Estimated by a model fitted to DFT

{"formula": "ZnTe", "sg": "F-43m", "case": "Y on Zn's site next to interstitial Fe", "xc": "ML-predicted DFT-HSE06", "E_bind for Y_Zn (q = +1) + Fe_i (q = +1) ⇌ (Y_Zn–Fe_i) (q = +2) (positive means attraction) [eV]": -0.14}
{"formula": "bixbyite In2O3", "sg": "Ia-3", "case": "C on O's site next to Ca on In's site", "xc": "estimated DFT-HSE06", "remark": "shallow levels aren't counted", "(3+/5+) charge transition level above the VBM [eV]": 2.01}
{"formula": "monoclinic zirconium oxide", "sg": "No. 14", "case": "defect pair of a titanium dopant on a zirconium site and interstitial lithium", "xc": "ML-DFT-HSE06", "E_bind for neutral pair from neutral constituents (positive means attraction) [eV]": 2.03}
{"formula": "monoclinic HfO2", "sg": "P21/c", "case": "F on O's site next to interstitial Cr", "xc": "ML-predicted DFT-HSE06", "E_bind for F_O (q = +1) + Cr_i (q = +2) ⇌ (F_O–Cr_i) (q = +3) (positive means attraction) [eV]": -0.41}
{"formula": "GaN", "sg": "P63mc", "case": "As migration by the vacancy mechanism, wurtzite, on N's site, paired with a vacancy of N, charge +3", "xc": "ML-predicted DFT-HSE06", "migration barrier [eV]": 3.29}
{"formula": "zinc-blende SiGe", "sg": "F-43m", "case": "Ag on Ge's site next to C on Si's site, an ordered alloy", "xc": "ML-predicted DFT-HSE06", "remark": "shallow levels aren't counted", "(2-/-) charge transition level above the VBM [eV]": 0.94}
{"formula": "diamond-cubic Ge", "sg": "Fd-3m", "case": "interstitial Be next to interstitial K", "xc": "ML-estimated DFT-HSE06", "E_bind for Be_i (q = 0) + K_i (q = +1) ⇌ (Be_i–K_i) (q = +1) (positive means attraction) [eV]": 0.46}
{"formula": "silicon-I", "case": "defect pair of a substitutional gold impurity and a substitutional gold impurity", "xc": "estimated DFT-HSE06", "E_bind for Au_Si (q = 0) + Au_Si (q = 0) ⇌ (Au_Si–Au_Si) (q = 0) (positive means attraction) [eV]": 1.57}
{"formula": "α-aluminium oxide", "sg": "No. 167", "case": "defect pair of an arsenic dopant on an oxygen site and interstitial copper", "xc": "ML-DFT-HSE06", "E_bind for As_O (q = 0) + Cu_i (q = +2) ⇌ (As_O–Cu_i) (q = +2) (positive means attraction) [eV]": 1.05}
{"formula": "4H-SiC", "sg": "P63mc", "case": "interstitial H next to interstitial Li", "xc": "ML-estimated DFT-HSE06", "E_bind for H_i (q = +1) + Li_i (q = +1) ⇌ (H_i–Li_i) (q = +2) (positive means attraction) [eV]": 0.1}
{"formula": "disilicon dinitride oxide (Si2N2O)", "sg": "No. 36", "case": "defect pair of a magnesium dopant on a silicon site and a silicon vacancy defect", "xc": "ML-DFT-HSE06", "E_bind for neutral pair from neutral constituents (positive means attraction) [eV]": 2.68}
{"formula": "hexagonal lanthanum(III) oxide", "sg": "No. 164", "case": "migration of the C_O–v_O pair, +2 charge state", "xc": "ML-predicted DFT-r2SCAN", "migration barrier [eV]": 1.05}
{"formula": "β-Si3N4", "sg": "P63/m", "case": "Ag on Si's site next to P on Si's site", "xc": "surrogate DFT-HSE06", "E_bind for Ag_Si (q = -1) + P_Si (q = +1) ⇌ (Ag_Si–P_Si) (q = 0) (positive means attraction) [eV]": 1.17}
{"formula": "cubic scandium(III) oxide", "case": "defect pair of a titanium dopant on a scandium site and interstitial hydrogen", "xc": "estimated DFT-HSE06", "remark": "shallow levels aren't counted", "(0/2+) charge transition level above the VBM [eV]": 3.35}
{"formula": "zinc-blende gallium(III) arsenide", "case": "defect pair of a chlorine dopant on an arsenic site and interstitial vanadium", "xc": "ML-DFT-HSE06", "E_bind for neutral pair from neutral constituents (positive means attraction) [eV]": 0.85}
{"formula": "cubic diamond (carbon)", "case": "defect pair of a substitutional sulfur impurity and interstitial lithium", "xc": "estimated DFT-HSE06", "remark": "shallow levels aren't counted", "(-/0) charge transition level above the VBM [eV]": 4.69}